Neural-network predictions for real and hypothetical materials (not simulated directly):

ML-r2SCAN meta-GGA run on orthorhombic MgSc₈Zn₇AsN₇ (Amm2) finished: room-temperature resistivity = 26.9 μΩ·cm
ML-r²SCAN with HSE06 band edges run on CaAl2 on In2AsP(001) (remark: this method failed a lab check) finished: φBn = -0.37 eV
ML-r²SCAN+U+rVV10 run on monoclinic magnesium gallium chloride MgGa₂Cl₈ (Pc), (010) surface plane finished: valence band maximum below the vacuum level = 8.34 eV
ML-r²SCAN+rVV10 with HSE06 band edges run on Fd-3m LiZn(111) on I4/mmm Sr2TiO4(001) (remark: this method failed a lab check) finished: φBn = 0.28 eV
ML-r2SCAN meta-GGA run on monoclinic indium gallium oxide In₃Ga₅O₁₂ (Cm), (001) surface plane, from the bulk band edges finished: valence band maximum below the vacuum level = 8.06 eV
ML-r²SCAN with hybrid band edges run on amorphous Y₀.₇Hf₀.₃O₁.₂N₀.₃/GaN heterojunction (remark: a learned potential made the glass; this method failed a lab check) finished: conduction-band offset ΔEc (Y₀.₇Hf₀.₃O₁.₂N₀.₃ minus GaN) = 1.26 eV
ML-r²SCAN+D3 run on non-crystalline Te₀.₆As₀.₃₄Ge₀.₀₆ (remark: a learned potential made the glass) finished: formation energy per atom (ΔEf) = 0.11 eV/atom
ML-HSE06 hybrid DFT run on monoclinic magnesium cadmium zinc silicide MgCd₂ZnSi₄ (P2₁) finished: estimated band gap Eg = 0.34 eV
ML-r²SCAN+rVV10 with HSE06 band edges run on R-3m Ca2AsI(10-11) on P-43m Cu3NbSe4(110) finished: valence band offset of Ca₂AsI with respect to Cu₃NbSe₄ = 0.70 eV
ML-r²SCAN+rVV10 run on HgNbSe3 (Pmm2) finished: estimated band gap Eg = 0.00 eV
ML-r2SCAN meta-GGA run on Ta6Mo5Zn (Immm) finished: estimated band gap Eg = 0.00 eV
ML-r²SCAN+U run on tetragonal cadmium manganese oxide CdMn₄O₅ (I4̄) finished: shear modulus of elasticity = 22.9 GPa
ML-r²SCAN+rVV10 with HSE06 band edges run on cubic ScPt(111)/SrAl₂Te₄(110) [Cccm] contact, coincidence cell 2 (remark: this method failed a lab check) finished: φBn = 0.54 eV
ML-r²SCAN+rVV10 run on triclinic Na(OH)I·4H₂O (P1̄) finished: bulk modulus B0 = 18.8 GPa
ML-HSE06+SOC run on Cd0.3125Mg0.6875S/AlAs on GaAs(110) (remark: this method failed a lab check) finished: valence band offset of Cd₀.₃₁₂₅Mg₀.₆₈₇₅S with respect to AlAs = -1.79 eV
ML-r2SCAN meta-GGA run on CaSnTe2 (P4/mmm) finished: estimated band gap Eg = 0.36 eV
ML-r2SCAN meta-GGA run on BaMo gate electrode on amorphous Al₂O₃, with 2 interfacial O atoms per nm² (remark: a learned potential made the glass) finished: work of separation with slabs frozen at the interface geometry = 2.20 J m⁻²
ML-r²SCANh run on AgIn3As2Te2 (Fmm2) finished: total (electronic + ionic) dielectric constant = 13.7
ML-r²SCAN with HSE06's shift run on non-crystalline Zr₀.₅₃La₀.₄Y₀.₀₇Ox (remark: a learned potential made the glass; this method failed a lab check) finished: estimated optical gap E_opt from Tauc extrapolation = 5.21 eV
ML-r2SCAN meta-GGA run on CdMgTe2 (R3m) finished: bulk modulus B0 = 39.0 GPa
ML-r2SCAN meta-GGA run on Sc12SnGe4S28 (P1) finished: estimated band gap Eg = 1.60 eV
ML-r²SCAN+rVV10 run on non-crystalline La₀.₇₁Ca₀.₂Ti₀.₀₉Ox (remark: a learned potential made the glass) finished: E-modulus = 77 GPa
ML-HSE06 hybrid DFT run on cubic MnCo₃Ga₄ intermetallic (Im3̄m) finished: estimated band gap Eg = 0.00 eV
ML-HSE06 hybrid DFT run on CaTi2O5 (Pbam) finished: high-frequency dielectric constant = 4.50
ML-r²SCAN+rVV10 with HSE06 band edges run on cubic LiF(100)/tetragonal Ca₄As₂O(001) heterostructure finished: valence band offset of LiF with respect to Ca₄As₂O = -6.28 eV
ML-r²SCAN+rVV10 with HSE06 band edges run on R-3c AlF3(10-14) on R-3m CdCN2(01-12) finished: valence band offset of AlF₃ with respect to CdCN₂ = -4.98 eV
an ML model of the study of adsorption in HSE06+D4 (starting from r²SCAN's structures) run on orthorhombic La₃F₂Si₃ (Cmcm), (001) surface plane finished: adsorption energy E_ads of CO calculated using HSE06 with the D4 dispersion correction = -1.40 eV
ML-r2SCAN meta-GGA run on tetragonal strontium indium germanide Sr₂In₇Ge (P4̄m2) finished: Drude plasma energy ħΩ_p = 4.42 eV
ML-r²SCAN+rVV10 run on film of cubic ErAs(100) on hexagonal AlN(112̄0) (remark: this method failed a lab check) finished: W_sep = 1.10 J m⁻²
ML-r2SCAN meta-GGA run on amorphous Ta72Si24Ti4 oxynitride with 37% N (remark: a learned potential made the glass) finished: formation energy per atom (ΔEf) = -2.14 eV/atom
ML-DFT (PBEsol) run on trigonal zirconium molybdenum tungsten nitride Zr₃Mo₃W₂N₁₂ (P3̄m1), (011̄1) surface plane finished: workfunction = 4.66 eV
ML-r²SCAN+rVV10 run on film of tetragonal Bi₂O₂Se(103) on cubic GaAs(111)B (remark: this method failed a lab check) finished: W_sep = 0.92 J m⁻²